MnNb3Te6 (P6322, hexagonal) by ML-r²SCAN+rVV10 => volume 25.3 Å^3/atom
BaGa3AlCeN6 (P1, triclinic) by ML-r²SCAN => volume 13.6 Å^3/atom